Surrogate-model predictions

crystal & space group & case & functional & binding energy of the complex (neutral pair from neutral constituents, energy released on pairing) [eV] \\
\hline
rhombohedral LaAlO3 & R-3c & manganese–vacancy complex (MnAl–VAl) & surrogate HSE06 & 1.37 \\
diamond-cubic Ge & Fd-3m & Pd on Ge's site next to interstitial Li & ML-predicted HSE06 & 0.88 \\